Values estimated by a neural network for real and hypothetical materials:

compound; space group; theory; result
FeTeO3; P2_1/c, no. 14; ML-r²SCAN+rVV10; vibrational free energy (1000 K) -259 meV/atom
C6H6MnN4S2; P2_1/c, no. 14; ML-HSE06 hybrid DFT; reflectance below the gap 0.069